# Surrogate-model predictions for real and hypothetical materials (not calculations)

When the dilute limit of Mg doping in Ag is calculated with ML-r2SCAN, the heat of solution from its element is -0.55 eV.

We ran ML-HSE06 with spin–orbit coupling on the junction between ZnS0.0625Se0.8125Te0.125 and ZnS (substrate: Zn0.625Cd0.375Se(001)) (remark: this method failed a lab check) and found that its hole barrier from the first layer into the second is 0.55 eV.

We ran ML-r2SCAN on Sr3Ni2GeSi3O15 in Cmcm and found that its bulk modulus is 126 GPa.

When the PrCd(100) (Pm-3m)/Cu2CdGeTe4(001) (I-42m) interface is calculated with ML-r2SCAN+rVV10 (remark: this method failed a lab check), the work of separation is 2.61 J/m².

We ran ML-r2SCAN on La in Ag at 600 K and found that its free energy of segregation to grain boundaries is -0.93 eV.

We ran ML-r2SCAN+rVV10 on amorphous hafnium tantalum gallium oxide (Ta/(Hf+Ta+Ga) = 0.22, Ga/(Hf+Ta+Ga) = 0.1) (remark: a learned potential made the glass) and found that its Young's modulus is 135 GPa.

When the ZrNi3/ZnS(001) interface is calculated with ML-r2SCAN, the interface energy is 0.52 J/m².

When a (010) slab of Zn2Pt2LiLa3Mg in Amm2 is calculated with ML-r2SCAN, the work function is 2.84 eV.